Estimated by a model fitted to DFT

With ML-predicted r2SCAN+rVV10, we obtain for a film of TiB2(0001) on In2Ge2O7(111) (remark: this method failed a lab check: work of separation) an interface separation energy of 4.4 J m-2.
With ML-predicted r2SCAN+rVV10, we obtain for a film of Mn2Au(001) on CaTiO3(010) (remark: this method failed a lab check: work of separation) an interface separation energy of 2 J m-2.
Calculations on a film of Ta3B2(100) on AgGaS2(110) with ML-predicted r2SCAN+rVV10 (remark: this method failed a lab check: work of separation) yield an interface separation energy of 2.7 J m-2.
Calculations on Rh(111) on top of TiO2(101) (anatase type) with ML-predicted r2SCAN+rVV10 (remark: this method failed a lab check: a work of adhesion's change between two substrates) yield a work of interfacial separation per unit area of 1.2 J m-2.
With ML-predicted r2SCAN+rVV10, we obtain for a film of LaRh2(111) on NiMnSb(111) an interface separation energy of 3.1 J m-2.
With ML-predicted r2SCAN+rVV10, we obtain for a film of BaAg5(0001) on Ni2In3(0001) an interface separation energy of 1.9 J m-2.
With ML-predicted r2SCAN+rVV10, we obtain for a film of YbHg(110) on LuMg(110) an interface separation energy of 2.3 J m-2.
Calculations on C2/m Ni3Sn4(001) on Fm-3m PbSe(100) with ML-predicted r2SCAN+rVV10 (remark: this method failed a lab check: work of separation) yield an interface separation energy of 0.9 J m-2.
Calculations on a film of Bi4Te3(10-14) on KLaS2(0001) with ML-predicted r2SCAN+rVV10 yield an interface separation energy of 0.2 J m-2.
Calculations on Pm-3m HfRu(111) on C2/c ZrMo2O8(20-1) with ML-predicted r2SCAN+rVV10 (remark: this method failed a lab check: work of separation) yield an interface separation energy of 2.7 J m-2.
Calculations on a film of hexagonal NbN(10-10) on Cu2GeTe3(121) with ML-predicted r2SCAN+rVV10 yield an interface separation energy of 0.6 J m-2.
With ML-predicted r2SCAN+rVV10, we obtain for a film of TaN(10-10) [P-6m2] on BaNb4O6(100) an interface separation energy of 3.6 J m-2.
Calculations on a film of LaSeF(0001) on CaZn2P2(10-11) with ML-predicted r2SCAN+rVV10 yield an interface separation energy of 0.7 J m-2.
With ML-predicted r2SCAN+rVV10, we obtain for a film of PtGe2(110) on NbP(103) an interface separation energy of 1.8 J m-2.
With ML-predicted r2SCAN+rVV10, we obtain for a film of HfSi(210) on SrTe(100) (remark: this method failed a lab check: work of separation) an interface separation energy of 0.7 J m-2.
Calculations on P63/mmc Ti2GaN(0001) on Fd-3m MgSc2S4(100) with ML-predicted r2SCAN+rVV10 (remark: this method failed a lab check: work of separation) yield an interface separation energy of 2.3 J m-2.
With ML-predicted r2SCAN+rVV10, we obtain for a film of Sm(0001) on TbNiSb(110) (remark: this method failed a lab check: work of separation) an interface separation energy of 2.2 J m-2.
Calculations on Co(0001) on top of fluorite-structured NiSi2(111) with ML-predicted r2SCAN+rVV10 (remark: this method has passed no lab check, and failed one on pairs that react) yield a work of interfacial separation per unit area of 3.5 J m-2.
Calculations on Y(0001) on top of V-terminated 211 MAX-structured V2AlC(0001) with ML-predicted r2SCAN+rVV10 (remark: this method has passed no lab check, and failed one on pairs that react) yield a work of interfacial separation per unit area of 3.2 J m-2.
With ML-predicted r2SCAN+rVV10, we obtain for a film of In(110) on B6O(01-12) (remark: this method failed a lab check: work of separation) an interface separation energy of 2.1 J m-2.
Calculations on a film of PdTe(10-10) on LaRh(010) with ML-predicted r2SCAN+rVV10 yield an interface separation energy of 2.1 J m-2.
With ML-predicted r2SCAN+rVV10, we obtain for Pm-3m RuAl(111) on I4/mmm Ba3In2O6(001) (remark: this method failed a lab check: work of separation) an interface separation energy of 1.7 J m-2.
With ML-predicted r2SCAN+rVV10, we obtain for a film of YSi(010) on PbS(110) (remark: this method failed a lab check: work of separation) an interface separation energy of 1.5 J m-2.
Calculations on a film of LaMg3(111) on Ag(111) with ML-predicted r2SCAN+rVV10 yield an interface separation energy of 1.9 J m-2.
With ML-predicted r2SCAN+rVV10, we obtain for a film of Nb(110) on HoMg(110) an interface separation energy of 2.9 J m-2.
Calculations on P4/mmm TaRu(101) on I-42d AgGaS2(110) with ML-predicted r2SCAN+rVV10 (remark: this method failed a lab check: work of separation) yield an interface separation energy of 2.4 J m-2.
With ML-predicted r2SCAN+rVV10, we obtain for a film of Ti(10-11) on YPd3(110) an interface separation energy of 4.5 J m-2.
Calculations on a film of Sm(0001) on KO(111) with ML-predicted r2SCAN+rVV10 (remark: this method failed a lab check: work of separation) yield an interface separation energy of 0.4 J m-2.
With ML-predicted r2SCAN+rVV10, we obtain for a film of LaSe(100) on ZrB2(0001) an interface separation energy of 2.7 J m-2.
Calculations on I4/mmm In(001) on Pm-3m HoHg(110) with ML-predicted r2SCAN+rVV10 yield an interface separation energy of 1.7 J m-2.
Calculations on a film of RuB2(110) on tetragonal BaTiO3(110) with ML-predicted r2SCAN+rVV10 (remark: this method failed a lab check: work of separation) yield an interface separation energy of 2 J m-2.
With ML-predicted r2SCAN+rVV10, we obtain for a film of BaMoO3(111) on AlTaO4(010) (remark: this method failed a lab check: work of separation) an interface separation energy of 1.9 J m-2.